Learned estimates of DFT results for materials that may not exist (not simulated directly):

* ZnRb2NaF5 [Immm]: ML-DFT (r2SCAN) predicted E_gap 5.3 eV
* Ti3Ba on amorphous SiO2: ML-DFT (r2SCAN) (remark: a learned potential made the glass; this method failed a lab check) EWF 2.8 eV
* Rh5NiMg6Hf3Ca3 [P-4m2]: ML-DFT (r2SCAN) plasma energy 3.2 eV
* Sr0.5Pb0.5ZrO3–Ba0.5Pb0.5TiO3 heterointerface on a (001) KTa0.75Nb0.25O3 substrate: an ML model of a dielectric-dependent hybrid+SOC (remark: this method failed a lab check) valence band offset of Sr0.5Pb0.5ZrO3 with respect to Ba0.5Pb0.5TiO3 0.1 eV
* Y14PdBr16 [P-1]: ML-r²SCAN+rVV10 formation energy from the elements -1.6 eV atom⁻¹
* cubic copper(I) bromide (100) with a monoclinic zirconia (111) overlayer: ML-r²SCAN+rVV10 (remark: this method failed a lab check) work of interfacial separation 0.6 J/m2
* Fe3TiN [Pm-3m], single Fe ↔ Ti site swap, charge: 0: ML-DFT (r2SCAN) antisite pair formation energy (nearby sites) 1.6 eV
* Ra3Zr4Y2N3(01-14) surface [P3m1]: ML-DFT (r2SCAN) meta-GGA (r2SCAN) adsorption energy for *N -2.6 eV